# Estimates from a network trained on simulations for real and hypothetical materials

ML-r²SCAN+rVV10 run on CuAu(101) on NaTaO3(001) (orthorhombic perovskite structure) (remark: this method failed a lab check) finished: separation work = 0.73 J m⁻²
ML-r²SCAN+rVV10 run on Hf(0001) in contact with MgGa2O4(001) (spinel type) (remark: this method failed a lab check) finished: separation work = 2.19 J m⁻²
ML-r²SCAN+rVV10 run on Ca(111) on ZrSi(210) (FeB structure) (remark: this method failed a lab check) finished: separation work = 1.75 J m⁻²
ML-r²SCAN+rVV10 run on AgMg(110) on Nb2O5(111) (B-type pentoxide structure) (remark: this method failed a lab check) finished: separation work = 1.23 J m⁻²
ML-r²SCAN+rVV10 run on Cu(001) on LaOCl(001) (matlockite structure) (remark: this method failed a lab check) finished: separation work = 0.49 J m⁻²
ML-r²SCAN+rVV10 run on CuZn(110) in contact with InTaO4(−111) (wolframite type) (remark: this method failed a lab check) finished: separation work = 1.05 J m⁻²
ML-r²SCAN+rVV10 run on Os(0001) in contact with NiSi2(110) (fluorite type) (remark: this method failed a lab check) finished: separation work = 4.37 J m⁻²
ML-r²SCAN+rVV10 run on Ga(010) in contact with CaMoO4(112) (scheelite type) (remark: this method failed a lab check) finished: separation work = 0.62 J m⁻²
ML-r²SCAN+rVV10 run on Au(001) in contact with GeO2(101) (rutile structure) (remark: this method failed a lab check) finished: separation work = 0.93 J m⁻²
ML-r²SCAN+rVV10 run on Ag(001) in contact with Al-terminated AlB2(10−14) (aluminium diboride type) (remark: this method failed a lab check) finished: separation work = 1.98 J m⁻²
ML-r²SCAN+rVV10 run on Na(110) in contact with ZrC(001) (rock salt type) (remark: this method failed a lab check) finished: separation work = 0.87 J m⁻²
ML-r²SCAN+rVV10 run on Sn(100) in contact with NbC(001) (rock salt type) (remark: this method failed a lab check) finished: separation work = 1.14 J m⁻²
ML-r²SCAN+rVV10 run on TiAl(101) on Sc-ended ScB2(11−21) (aluminium diboride structure) (remark: this method failed a lab check) finished: separation work = 2.44 J m⁻²
ML-r²SCAN+rVV10 run on Li(110) in contact with Si-terminated Mo5Si3(110) (W5Si3 type) (remark: this method failed a lab check) finished: separation work = 2.14 J m⁻²
ML-r²SCAN+rVV10 run on Au(001) in contact with Pd-terminated PdCoO2(0001) (delafossite type) (remark: this method failed a lab check) finished: separation work = 3.46 J m⁻²
ML-r²SCAN+rVV10 run on Cr(110) in contact with V-terminated V2AlC(0001) (211 MAX type) (remark: this method failed a lab check) finished: separation work = 4.92 J m⁻²
ML-r²SCAN+rVV10 run on Zn(0001) in contact with Ta2B(101) (CuAl2 type) (remark: this method failed a lab check) finished: separation work = 3.28 J m⁻²
ML-r²SCAN+rVV10 run on Na(110) on ZrSi2(001) (C49 structure) (remark: this method failed a lab check) finished: separation work = 1.16 J m⁻²
ML-r²SCAN+rVV10 run on Al3Sc(111) on YPO4(100) (zircon structure) (remark: this method failed a lab check) finished: separation work = 0.74 J m⁻²
ML-r²SCAN+rVV10 run on Ru(0001) in contact with LiTaO3(10−10) (lithium niobate type) (remark: this method failed a lab check) finished: separation work = 1.45 J m⁻²
ML-r²SCAN+rVV10 run on CuZn(110) on Pt2Si(112) (ThH2 structure) (remark: this method failed a lab check) finished: separation work = 2.97 J m⁻²
ML-r²SCAN+rVV10 run on Ni(111) on TiC(001) (rock salt structure) (remark: this method failed a lab check) finished: separation work = 3.44 J m⁻²
ML-r²SCAN+rVV10 run on Ta(110) in contact with ReB2(11−20) (rhenium diboride type) (remark: this method failed a lab check) finished: separation work = 5.79 J m⁻²
ML-r²SCAN+rVV10 run on Al(001) in contact with Ta-terminated Ta2N(0001) (ε-Fe2N type) (remark: this method failed a lab check) finished: separation work = 4.43 J m⁻²
ML-r²SCAN+rVV10 run on Os(0001) on MoSi2(001) (molybdenum disilicide structure) (remark: this method failed a lab check) finished: separation work = 4.83 J m⁻²
ML-r²SCAN+rVV10 run on AgMg(110) in contact with Al2O3(01−12) (corundum structure) (remark: this method failed a lab check) finished: separation work = 1.25 J m⁻²
ML-r²SCAN+rVV10 run on TiN(001) in contact with Ta-terminated Ta2AlC(0001) (211 MAX type) (remark: this method failed a lab check) finished: separation work = 2.99 J m⁻²
ML-r²SCAN+rVV10 run on Pt3Sn(111) in contact with MgGa2O4(001) (spinel type) (remark: this method failed a lab check) finished: separation work = 0.86 J m⁻²
ML-r²SCAN+rVV10 run on Pd(111) in contact with NbSi2(11−21) (C40 type) (remark: this method failed a lab check) finished: separation work = 4.44 J m⁻²
ML-r²SCAN+rVV10 run on AgMg(110) in contact with CeO2(111) (fluorite type) (remark: this method failed a lab check) finished: separation work = 1.45 J m⁻²
ML-r²SCAN+rVV10 run on CuZn(110) in contact with Al2O3(0001) (corundum structure) (remark: this method failed a lab check) finished: separation work = 1.10 J m⁻²
ML-r²SCAN+rVV10 run on Hf(0001) on BaSO4(100) (baryte structure) (remark: this method failed a lab check) finished: separation work = 1.08 J m⁻²